* Sc₂ZrO₅ (Cmcm, #63): ML-DFT (r2SCAN) Poisson ratio 0.33
* Nb₅Ru₆Ge (Immm, #71): ML-DFT (r2SCAN) Poisson ratio 0.35
* In₆Sn₁₂Bi₆Pd₂Rh (P6₃/mmc, #194): ML-r²SCAN+rVV10 Poisson ratio 0.38
* ScMgZn₃ (Cmcm, #63): ML-DFT (r2SCAN) Poisson ratio 0.27
* lanthanum trifluoride (P6₃/m, #176): ML-DFT (r2SCAN) Poisson ratio 0.31
* Sr₃CaIr (C2/m, #12): ML-DFT (r2SCAN) Poisson ratio 0.26
* YHoIn₂P₂Se₂ (Pm, #6): ML-DFT (r2SCAN) Poisson ratio 0.25
* YN2C2 (P4/mbm): ML-DFT (r2SCAN) Poisson ratio 0.32
* C11H12N2S (P-1): ML-r²SCAN+rVV10 Poisson ratio 0.31
* NaCaHgAlS₄ (Pc, #7): ML-r²SCAN+rVV10 Poisson ratio 0.34
* CoGaW₂O₈ (P1̄, #2): ML-r²SCAN+U Poisson ratio 0.31
* HfAg₄Bi₄ (I4/m, #87): ML-DFT (r2SCAN) Poisson ratio 0.38
* Rb₂PbTa₆Cl₁₈ (R3̄, #148): ML-DFT (r2SCAN) Poisson ratio 0.27
* MoNi (Cmcm, #63): ML-DFT (r2SCAN) Poisson ratio 0.34
* Ca₂Fe₂Ge₂N (C2/m, #12): ML-DFT (r2SCAN) Poisson ratio 0.23
* Cd₅Te₄S (P4̄m2, #115): ML-r²SCAN+rVV10 Poisson ratio 0.37
* Mg2Rh5SiB2 (P4/mbm): ML-DFT (r2SCAN) Poisson ratio 0.29
* Ce₂MnN₃ (Immm, #71): ML-DFT (r2SCAN) Poisson ratio 0.23
* Zr₉Mo₂CN₃ (P4̄3m, #215): ML-DFT (r2SCAN) Poisson ratio 0.28
* Y₂US₅ (Pnma, #62): ML-DFT (r2SCAN) Poisson ratio 0.27
* RbBe₄(BO₃)₃ (P2/c, #13): ML-DFT (r2SCAN) Poisson ratio 0.23
* Mn₂V₃O₈ (P6₃mc, #186): ML-r²SCAN+rVV10 Poisson ratio 0.35
* Hf₁₀V₆Zn₇ (Fdd2, #43): ML-DFT (r2SCAN) Poisson ratio 0.29
* C₁₆H₁₀ClCuN₅O (P1̄, #2): ML-r²SCAN+rVV10 Poisson ratio 0.32
* SrRhSc₂ (Cmcm, #63): ML-DFT (r2SCAN) Poisson ratio 0.31
* Zn₃Re (P6₃/mmc, #194): ML-DFT (r2SCAN) Poisson ratio 0.33
* SrCa₃Mg₄Si₈O₂₄ (P2, #3): ML-DFT (r2SCAN) Poisson ratio 0.25
* SrCoNiGe₂ (I4̄m2, #119): ML-DFT (r2SCAN) Poisson ratio 0.22
* BiCuIn₅ (P4/mmm, #123): ML-DFT (r2SCAN) Poisson ratio 0.42
* Sr₂CaSb₂ (Cmc2₁, #36): ML-r²SCAN+rVV10 Poisson ratio 0.27
* Ba8Zr5W2O24 (Cmmm): ML-DFT (r2SCAN) Poisson ratio 0.26
* Li₆NCl₃ (P1̄, #2): ML-DFT (r2SCAN) Poisson ratio 0.26